Estimates, from a fitted model

Columns: ML-estimated bandgap [electron volts]; ML-estimated total thermal conductivity [W/(m K)]; ML-estimated dielectric constant; ML-estimated shear modulus [gigapascals]; ML-estimated incompressibility [GPa]
Ar0.9Er0.1: 6.82, 3.0, 2.93, 3.3, 5.4
Sm4Al2O9: 5.68, 3.4, 13.3, 64, 129
SrBe2Sb2: 0.75, 6.7, 15.4, 32, 54
KRbI2: 5.71, 1.5, 5.00, 5.4, 11.4
CsAsPbO4: 3.93, 1.1, 15.6, 16, 28.0
Cs2NaBiBr6: 2.63, 0.31, 11.2, 9, 16.5
K6Ta0.35Nb3.65S25: 1.96, 1.1, 9.0, 11, 19.3
SnH5CI1.3Br1.7N2: 1.97, 1.1, 7.0, 5.5, 10.3
Pb3Ag2Ge2S8: 1.87, 0.48, 30.7, 16, 35.3
Ca0.4Sr0.6Be2Sb2: 0.57, 3.8, 17.6, 31, 55
CdCu2GeSe2S2: 1.69, 1.7, 11.1, 25, 70
GaBaTe: 1.21, 1.4, 14.7, 20, 34.6
Ru0.3Os0.7S1.96: 1.71, 16, 17.9, 130, 209
KBr2: 2.66, 0.77, 6.8, 4.8, 11.8
In1.92Al0.08S3: 2.22, 1.6, 17.4, 23, 57
Zr0.75Hf0.25NiSn: 0.49, 7.5, 23.7, 71, 125